Approximate values: calculated results with some random noise added.

This section concerns the nitrogen–vacancy pair moving on the oxygen sublattice in wurtzite beryllia (P6_3mc, 1- charge state) (remark: At the highest saddle the closed shell isn't the lowest electronic state), whose highest saddle-point energy for solute jumps in approximate HSE06 is 6.0 eV.
The highest saddle-point energy for solute jumps for the aluminum–vacancy pair moving on the silicon sublattice in 4H-silicon carbide (P6_3mc, 1- charge state, unpaired electrons: 2), according to approximate HSE06, is about 4.24 eV.
Based on approximate r2SCAN, the highest saddle-point energy for solute jumps for the phosphorus–vacancy pair moving on the nitrogen sublattice in β-silicon nitride (P6_3/m, 1+ charge state) (remark: At the highest saddle the closed shell isn't the lowest electronic state) is estimated at 2.85 eV.
If you need the highest saddle-point energy for solute jumps for the zirconium–vacancy pair moving on the titanium sublattice in rock-salt titanium monocarbide (Fm-3m) (remark: The C atoms round a vacancy of Ti can bond to each other in many ways, of which a search meets only some), approximate r2SCAN gives about 5.0 eV.
For the highest saddle-point energy for solute jumps for the copper–vacancy pair moving on the magnesium sublattice in rock-salt magnesia (Fm-3m, 2- charge state, unpaired electrons: 1) (remark: The lowest form has the vacancy as far from the guest as the definition allows, so they may repel, and be kept together only by the definition), the approximate HSE06 value is about 1.04 eV.
The approximate HSE06 value of the highest saddle-point energy for solute jumps for the fluorine–vacancy pair moving on the oxygen sublattice in rutile stannic oxide (P4_2/mnm, 3+ charge state) (remark: The guest and the vacancy have formal charges of one sign, so they may repel, and be kept together only by the definition) is about 0.74 eV.
[approximate r2SCAN] The highest saddle-point energy for solute jumps for Cl migration by the vacancy mechanism in SnO2 (P42/mnm, rutile, on O's site, paired with a vacancy of O, charge +3) is 1.42 eV.
The approximate r2SCAN functional places the highest saddle-point energy for solute jumps for Mg migration by the vacancy mechanism in CdTe (F-43m, zinc-blende, on Cd's site, paired with a vacancy of Cd, charge -2) at about 0.57 eV.
The highest saddle-point energy for solute jumps for the indium–vacancy pair moving on the platinum sublattice in fcc platinum (Fm-3m), according to approximate r2SCAN, is 1.0 eV.
For the zinc–vacancy pair moving on the ruthenium sublattice in hcp ruthenium metal (P6_3/mmc), the highest saddle-point energy for solute jumps at the approximate r2SCAN level of theory is 1.2 eV.
According to approximate r2SCAN, the highest saddle-point energy for solute jumps for Cl migration by the vacancy mechanism in SnO2 (P42/mnm, rutile, on O's site, paired with a vacancy of O, charge +3) equals 1.4 eV.
The approximate r2SCAN functional places the highest saddle-point energy for solute jumps for the nitrogen–vacancy pair moving on the carbon sublattice in rock-salt titanium monocarbide (Fm-3m) at about 4.2 eV.
If approximate r2SCAN is used for the molybdenum–vacancy pair moving on the tantalum sublattice in WC-type tantalum mononitride (P-6m2), the resulting highest saddle-point energy for solute jumps is about 3.74 eV.
The highest saddle-point energy for solute jumps for the calcium–vacancy pair moving on the gallium sublattice in wurtzite gallium(III) nitride (P6_3mc, 4- charge state) (remark: The guest and the vacancy have formal charges of one sign, so they may repel, and be kept together only by the definition), according to approximate r2SCAN, is about 0.6 eV.
